Machine-learned estimates follow: all values approximate what the named method would give, and none is a calculation or measurement. Some random noise has been added.

Property: relaxed film-substrate work of separation; system: an interface holding 1.12 ML of H between Pb(001) and Ti2N(111) (anti-rutile structure) (remark: not checked against measurements); ML-estimated r2SCAN value: about 0.5 J/m2.
If ML-estimated HSE06 is used for an interstitial Na atom added to a complex of one vacancy and one Ge on adjoining lattice sites in silicon, the resulting interstitial binding energy (relative to the existing neutral cluster and a distant neutral interstitial, positive if bound) is about 2.4 eV.
Checked the ML-estimated r2SCAN+rVV10 work of separation (relaxed separated slabs minus the joined interface, per unit area, with the impurity on its preferred side) for the Au(111)/Mo-ended rhombohedral MoB2-type MoB2(0001) boundary decorated with 10.9 atoms/nm² of Ti (remark: this method has passed no lab check, and failed one on pairs that react) and got about 4.7 J/m2.
Going by ML-estimated HSE06, the pairing energy (isolated neutral defects minus neutral pair, positive if bound) for interstitial Zn with a single Cd atom replacing Ge as its nearest neighbour in SiGe (F-43m) should be 1.8 eV.
The table lists the ML-estimated r2SCAN interface segregation energy (referenced to the dopant inside the semiconductor, negative if the best interface site attracts it) for As occupying one Si site at the interface of NbNi3 on SiGe(001) (remark: an idealized interface) as -1.1 eV.
Result for the HfGe/Si(110) heterointerface hosting Te substituting for Si (remark: an idealized interface), ML-estimated r2SCAN level, bulk-to-interface transfer energy (dopant energy at the best interface site minus that in the semiconductor): -3.0 eV.
For the first-neighbour pair formed by substitutional O on the Ge site and a single Cr atom replacing Ge in Ge (remark: all defects neutral), we find the ML-estimated HSE06 pairwise binding energy to be 2.1 eV.
Note on a single Na interstitial paired with the Ti interstitial at nearest-neighbour distance in cubic BN: pair stabilization energy (energy saved by combining two neutral defects into a neutral complex) with ML-estimated HSE06 is 3.4 eV.
